Estimated by a model fitted to DFT

ML-r2SCAN+rVV10 run on Ti3AlC(100) (Pm-3m) grown on RbErO2(0001) (R-3m) (remark: this method failed a lab check: work of separation) finished: work of separation per unit area = 0.3 J m-2